Task: estimate the ML-r²SCAN result for BaCa(CO3)2 in C2/c.
Answer: average electron effective mass 1.4 m0

Task: estimate the ML-r²SCAN result for trigonal Ac2SeSF2 in P-3m1, No. 164.
Answer: average electron effective mass 0.5 m0

Q: What does ML-r2SCAN+U give for orthorhombic Ca14MnTiO16 in Pmmm, No. 47?
A: The average electron effective mass is 0.9 m0.

Task: estimate the ML-r2SCAN+rVV10 result for orthorhombic lithium chloride monoammoniate (Li(NH3)Cl) in Cmc2_1, No. 36.
Answer: average electron effective mass 0.5 m0

Q: What does ML-r2SCAN+rVV10 give for monoclinic UO2Cl in P2/m, No. 10?
A: The average electron effective mass is 8 m0.

Task: estimate the ML-r2SCAN+rVV10 result for Li6PbZnGa4F24 in P312.
Answer: average electron effective mass 1.0 m0

Q: What does ML-r²SCAN give for orthorhombic SrAg2S2 in Pnma, No. 62?
A: The average electron effective mass is 0.26 m0.

Task: estimate the ML-r²SCAN result for rhombohedral Cs3CuF6 in R-3m, No. 166.
Answer: average electron effective mass 27 m0

Q: What does ML-r2SCAN+U give for rhombohedral InCrF6 in R-3, No. 148?
A: The average electron effective mass is 1.8 m0.

Task: estimate the ML-r²SCAN result for LiTbS2 in R-3m.
Answer: average electron effective mass 0.5 m0

Task: estimate the ML-r2SCAN+rVV10 result for orthorhombic Mn3Sb2Se5S in Pmmn, No. 59.
Answer: average electron effective mass 0.5 m0

Q: What does ML-r2SCAN+rVV10 give for NaCSO3F3 in P21/c?
A: The average electron effective mass is 0.9 m0.

Task: estimate the ML-r²SCAN result for BCrO4F in C2/m.
Answer: average electron effective mass 4 m0

Q: What does ML-r2SCAN+rVV10 give for Tl3NS3 in P-1?
A: The average electron effective mass is 0.4 m0.

Task: estimate the ML-r²SCAN result for orthorhombic ordered CsNa1.2Li0.8TaO4 in Pnma, No. 62.
Answer: average electron effective mass 0.6 m0

Q: What does ML-r2SCAN+rVV10 give for tetragonal CaLaAsTe in P4_2/mmc, No. 131?
A: The average electron effective mass is 0.3 m0.

Q: What does ML-r²SCAN give for tetragonal BaPr2Sc2O7 in I4/mmm, No. 139?
A: The average electron effective mass is 0.8 m0.

Q: What does ML-r2SCAN+rVV10 give for monoclinic Ca3Te2Br2O9 in C2/m, No. 12?
A: The average electron effective mass is 1.4 m0.

Q: What does ML-r²SCAN give for monoclinic GeB2O4 in Cm, No. 8?
A: The average electron effective mass is 1.1 m0.

Q: What does ML-r²SCAN give for monoclinic KBaBP2O8 in Cc, No. 9?
A: The average electron effective mass is 0.5 m0.

Q: What does ML-r2SCAN+rVV10 give for triclinic C14H13PO6 in P-1, No. 2?
A: The average electron effective mass is 7 m0.

Q: What does ML-r2SCAN+rVV10 give for orthorhombic ordered K0.5Li0.5LaS2 in Cmcm, No. 63?
A: The average electron effective mass is 0.7 m0.

Task: estimate the ML-r2SCAN+rVV10 result for InGaTe3 in C2.
Answer: average electron effective mass 0.3 m0

Task: estimate the ML-r2SCAN+rVV10 result for triclinic C30H36B2O4 in P-1, No. 2.
Answer: average electron effective mass 6 m0